Estimates for ideal, clean interfaces

crystal, functional, remark, result
CuZn(110) on top of Bi2O3(−101), ML-estimated r2SCAN+rVV10, this method failed a lab check: a work of adhesion's change between two substrates, interface separation energy 0.8 J/m²
P63/mmc NiSb(10-10) on I41md TaAs(103), ML-estimated r2SCAN+rVV10, -, work of separation per unit area 1.2 J/m²
pyroxene-type BiGaO3(010) covered by hexagonal Re(0001), ML-estimated r2SCAN+rVV10, this method failed a lab check: work of separation, work of separation per unit area 0.8 J/m²
orthorhombic SrSnO3(001) covered by monoclinic Cu2GeSe3(010), ML-estimated r2SCAN+rVV10, -, work of separation per unit area 1.2 J/m²
Pnma TiB(101) on Pnnm InS(100), ML-estimated r2SCAN+rVV10, this method failed a lab check: work of separation, work of separation per unit area 3.1 J/m²
tetragonal BaS3(100) covered by tetragonal NbAs(101), ML-estimated r2SCAN+rVV10, this method failed a lab check: work of separation, work of separation per unit area 2.3 J/m²
hexagonal Co(10-10) covered by cubic MgAg(110), ML-estimated r2SCAN+rVV10, -, work of separation per unit area 2.7 J/m²
cubic RbCl(100) covered by MAX-phase V2GaC(0001), ML-estimated r2SCAN+rVV10, this method failed a lab check: work of separation, work of separation per unit area 0.4 J/m²
P63mc PbI2(0001) [4H polytype] on Fd-3m C(111), ML-estimated r2SCAN+rVV10, -, work of separation per unit area 0.6 J/m²
Ta(110) on ZrC(001) (rock salt structure), ML-estimated r2SCAN+rVV10, "this method has passed no lab check, and failed one on pairs that react", interface separation energy 3.5 J/m²
SiO2(001) [P41212] covered by cubic FeRh(110), ML-estimated r2SCAN+rVV10, this method failed a lab check: work of separation, work of separation per unit area 2.2 J/m²
rhombohedral CaSnF6(01-12) covered by cubic LaPb3(111), ML-estimated r2SCAN+rVV10, this method failed a lab check: work of separation, work of separation per unit area 0.6 J/m²